Compound, Symmetry, Functional, Reflectivity at 633 nm [%]
Co4SrGe4, I4/m, ML-r2SCAN meta-GGA, 51.2
C5AuTe, P4/mmm, ML-r2SCAN meta-GGA, 40.2
Ca5La6Sb, Cmmm, ML-r2SCAN meta-GGA, 61.7
Ni6La6Y, Immm, ML-r2SCAN meta-GGA, 56.6
Pt4CeCa3, I4/mmm, ML-r2SCAN meta-GGA, 60.4
Cu2Y5Te, I4/mcm, ML-r2SCAN meta-GGA, 54.6
Tl3MgPu2S6, C2/m, ML-r²SCAN+rVV10, 23.3
Sn3NiZr5, P6_3/mcm, ML-r2SCAN meta-GGA, 48.0
Cd5Ag, P-62m, ML-r2SCAN meta-GGA, 75.7
HfNi4Ag, F-43m, ML-r2SCAN meta-GGA, 67.4
ScNi4Au, F-43m, ML-r2SCAN meta-GGA, 67.0
Rh2Ni2La3Ge4, Immm, ML-r2SCAN meta-GGA, 47.0